{"formula": "interface of SrZrO3 with Ba0.5Sr0.5HfO3, strained to LSAT (001)", "xc": "an ML model of a dielectric-dependent hybrid + SOC", "remark": "this method failed a lab check", "valence band offset of SrZrO3 with respect to Ba0.5Sr0.5HfO3 [eV]": -0.02}
{"formula": "Sr0.5Pb0.5ZrO3/YLuO3 on BiYO3(001)", "xc": "an ML model of a dielectric-dependent hybrid + SOC", "remark": "this method failed a lab check", "valence band offset of Sr0.5Pb0.5ZrO3 with respect to YLuO3 [eV]": 0.28}
{"formula": "interface of BaHf0.75Ti0.25O3 with PbTiO3, strained to LaAl0.5Y0.5O3 (001)", "xc": "an ML model of a dielectric-dependent hybrid + SOC", "remark": "this method failed a lab check", "valence band offset of BaHf0.75Ti0.25O3 with respect to PbTiO3 [eV]": -1.28}
{"formula": "β-Al0.75Ga1.25O3/β-Al0.25In0.25Ga1.5O3 on β-Al1.25Ga0.75O3(−201)", "xc": "an ML model of a dielectric-dependent hybrid + SOC", "remark": "this method failed a lab check", "valence band offset of β-Al0.75Ga1.25O3 with respect to β-Al0.25In0.25Ga1.5O3 [eV]": -0.31}
{"formula": "interface of β-AlIn0.25Ga0.75O3 with β-(Al0.75In0.25)2O3, strained to β-Al0.5Ga1.5O3 (−201)", "xc": "an ML model of a dielectric-dependent hybrid + SOC", "remark": "this method failed a lab check", "valence band offset of β-AlIn0.25Ga0.75O3 with respect to β-Al1.5In0.5O3 [eV]": -0.02}
{"formula": "interface of β-(Al0.125Ga0.875)2O3 with β-Al1.25In0.25Ga0.5O3, strained to β-Al0.75Ga1.25O3 (001)", "xc": "an ML model of a dielectric-dependent hybrid + SOC", "remark": "this method failed a lab check", "valence band offset of β-Al0.25Ga1.75O3 with respect to β-Al1.25In0.25Ga0.5O3 [eV]": 0.18}
{"formula": "interface of KTaO3 with LaScO3, strained to SrSnO3 (001)", "xc": "an ML model of a dielectric-dependent hybrid + SOC", "remark": "this method failed a lab check", "valence band offset of KTaO3 with respect to LaScO3 [eV]": 0.04}
{"formula": "PbTiO3/K0.5Na0.5SbO3 on SrTiO3(001)", "xc": "an ML model of a dielectric-dependent hybrid + SOC", "remark": "this method failed a lab check", "valence band offset of PbTiO3 with respect to K0.5Na0.5SbO3 [eV]": 1.82}
{"formula": "interface of CaZr0.5Sn0.5O3 with PbTiO3, strained to KTaO3 (001)", "xc": "an ML model of a dielectric-dependent hybrid + SOC", "remark": "this method failed a lab check", "valence band offset of CaZr0.5Sn0.5O3 with respect to PbTiO3 [eV]": -1.80}
{"formula": "β-In0.5Ga1.5O3/β-Al1.5Ga0.5O3 on β-Ga2O3(−201)", "xc": "an ML model of a dielectric-dependent hybrid + SOC", "remark": "this method failed a lab check", "valence band offset of β-In0.5Ga1.5O3 with respect to β-Al1.5Ga0.5O3 [eV]": 0.68}
{"formula": "LaAl0.25Sc0.75O3/PbTiO3 on NdScO3(001)", "xc": "an ML model of a dielectric-dependent hybrid + SOC", "remark": "this method failed a lab check", "valence band offset of LaAl0.25Sc0.75O3 with respect to PbTiO3 [eV]": -1.14}
{"formula": "β-Al1.25In0.25Ga0.5O3/β-Al0.5In0.25Ga1.25O3 on β-Al0.75Ga1.25O3(−201)", "xc": "an ML model of a dielectric-dependent hybrid + SOC", "remark": "this method failed a lab check", "valence band offset of β-Al1.25In0.25Ga0.5O3 with respect to β-Al0.5In0.25Ga1.25O3 [eV]": -0.27}
{"formula": "interface of K0.5Na0.5NbO3 with BaZr0.75Ti0.25O3, strained to PbHfO3 (001)", "xc": "an ML model of a dielectric-dependent hybrid + SOC", "remark": "this method failed a lab check", "valence band offset of K0.5Na0.5NbO3 with respect to BaZr0.75Ti0.25O3 [eV]": 0.46}
{"formula": "interface of BaSn0.5Ge0.5O3 with PbHf0.25Sn0.75O3, strained to CaTiO3 (001)", "xc": "an ML model of a dielectric-dependent hybrid + SOC", "remark": "this method failed a lab check", "valence band offset of BaSn0.5Ge0.5O3 with respect to PbHf0.25Sn0.75O3 [eV]": -0.98}
{"formula": "interface of AgNbO3 with KTaO3, strained to NaNbO3 (001)", "xc": "an ML model of a dielectric-dependent hybrid + SOC", "remark": "this method failed a lab check", "valence band offset of AgNbO3 with respect to KTaO3 [eV]": 1.17}
{"formula": "Sr0.5Pb0.5Sn0.75Ti0.25O3/K0.5Ag0.5TaO3 on La0.5Bi0.5In0.5Lu0.5O3(001)", "xc": "an ML model of a dielectric-dependent hybrid + SOC", "remark": "this method failed a lab check", "valence band offset of Sr0.5Pb0.5Sn0.75Ti0.25O3 with respect to K0.5Ag0.5TaO3 [eV]": 0.29}
{"formula": "interface of LaAl0.75Sc0.25O3 with PbTi0.5Ge0.5O3, strained to PbTi0.5Ge0.5O3 (001)", "xc": "an ML model of a dielectric-dependent hybrid + SOC", "remark": "this method failed a lab check", "valence band offset of LaAl0.75Sc0.25O3 with respect to PbTi0.5Ge0.5O3 [eV]": -1.01}
{"formula": "interface of K0.5Na0.5NbO3 with YScO3, strained to KNbO3 (001)", "xc": "an ML model of a dielectric-dependent hybrid + SOC", "remark": "this method failed a lab check", "valence band offset of K0.5Na0.5NbO3 with respect to YScO3 [eV]": 0.16}
{"formula": "Ba0.5Sr0.5TiO3/K0.5Ag0.5NbO3 on K0.5Ag0.5Ta0.75Sb0.25O3(001)", "xc": "an ML model of a dielectric-dependent hybrid + SOC", "remark": "this method failed a lab check", "valence band offset of Ba0.5Sr0.5TiO3 with respect to K0.5Ag0.5NbO3 [eV]": -0.08}
{"formula": "β-Al1.25In0.25Ga0.5O3/β-Al0.75Ga1.25O3 on β-Ga2O3(001)", "xc": "an ML model of a dielectric-dependent hybrid + SOC", "remark": "this method failed a lab check", "valence band offset of β-Al1.25In0.25Ga0.5O3 with respect to β-Al0.75Ga1.25O3 [eV]": -0.16}
{"formula": "interface of LaSc0.75Y0.25O3 with Ba0.5Pb0.5ZrO3, strained to LaSc0.5In0.5O3 (001)", "xc": "an ML model of a dielectric-dependent hybrid + SOC", "remark": "this method failed a lab check", "valence band offset of LaSc0.75Y0.25O3 with respect to Ba0.5Pb0.5ZrO3 [eV]": -0.53}
{"formula": "Ba0.5Sr0.5TiO3/Sr0.5Ca0.5Sn0.25Ti0.75O3 on PbTiO3(001)", "xc": "an ML model of a dielectric-dependent hybrid + SOC", "remark": "this method failed a lab check", "valence band offset of Ba0.5Sr0.5TiO3 with respect to Sr0.5Ca0.5Sn0.25Ti0.75O3 [eV]": 0.44}
{"formula": "Ba0.5Sr0.5Sn0.5Ge0.5O3/Y0.5Bi0.5Al0.25Sc0.75O3 on SrTiO3(001)", "xc": "an ML model of a dielectric-dependent hybrid + SOC", "remark": "this method failed a lab check", "valence band offset of Ba0.5Sr0.5Sn0.5Ge0.5O3 with respect to Y0.5Bi0.5Al0.25Sc0.75O3 [eV]": -1.48}
{"formula": "interface of Ba0.5Sr0.5Hf0.25Sn0.75O3 with Sr0.5Ca0.5TiO3, strained to LaAl0.25In0.75O3 (001)", "xc": "an ML model of a dielectric-dependent hybrid + SOC", "remark": "this method failed a lab check", "valence band offset of Ba0.5Sr0.5Hf0.25Sn0.75O3 with respect to Sr0.5Ca0.5TiO3 [eV]": -0.87}
{"formula": "PbZr0.25Ti0.75O3/SrSnO3 on Ba0.5Pb0.5TiO3(001)", "xc": "an ML model of a dielectric-dependent hybrid + SOC", "remark": "this method failed a lab check", "valence band offset of PbZr0.25Ti0.75O3 with respect to SrSnO3 [eV]": 1.71}
{"formula": "interface of KTa0.5Nb0.5O3 with NaNb0.75Sb0.25O3, strained to SrTiO3 (001)", "xc": "an ML model of a dielectric-dependent hybrid + SOC", "remark": "this method failed a lab check", "valence band offset of KTa0.5Nb0.5O3 with respect to NaNb0.75Sb0.25O3 [eV]": 0.18}
{"formula": "CaSnO3/PbHf0.75Ti0.25O3 on SrSnO3(001)", "xc": "an ML model of a dielectric-dependent hybrid + SOC", "remark": "this method failed a lab check", "valence band offset of CaSnO3 with respect to PbHf0.75Ti0.25O3 [eV]": -1.60}
{"formula": "interface of K0.5Na0.5NbO3 with Sr0.5Pb0.5HfO3, strained to GdScO3 (001)", "xc": "an ML model of a dielectric-dependent hybrid + SOC", "remark": "this method failed a lab check", "valence band offset of K0.5Na0.5NbO3 with respect to Sr0.5Pb0.5HfO3 [eV]": -0.88}
{"formula": "Ba0.5Sr0.5Zr0.5Sn0.5O3/Ba0.5Pb0.5Zr0.5Hf0.5O3 on Ba0.5Pb0.5Zr0.5Hf0.5O3(001)", "xc": "an ML model of a dielectric-dependent hybrid + SOC", "remark": "this method failed a lab check", "valence band offset of Ba0.5Sr0.5Zr0.5Sn0.5O3 with respect to Ba0.5Pb0.5Zr0.5Hf0.5O3 [eV]": -0.91}
{"formula": "interface of AgNbO3 with YGaO3, strained to SrTiO3 (001)", "xc": "an ML model of a dielectric-dependent hybrid + SOC", "remark": "this method failed a lab check", "valence band offset of AgNbO3 with respect to YGaO3 [eV]": 1.11}
{"formula": "BaSnO3/SrZr0.5Ge0.5O3 on LaScO3(001)", "xc": "an ML model of a dielectric-dependent hybrid + SOC", "remark": "this method failed a lab check", "valence band offset of BaSnO3 with respect to SrZr0.5Ge0.5O3 [eV]": -0.29}
{"formula": "Ba0.5Sr0.5TiO3/SrHf0.25Ti0.75O3 on LSAT(001)", "xc": "an ML model of a dielectric-dependent hybrid + SOC", "remark": "this method failed a lab check", "valence band offset of Ba0.5Sr0.5TiO3 with respect to SrHf0.25Ti0.75O3 [eV]": 0.39}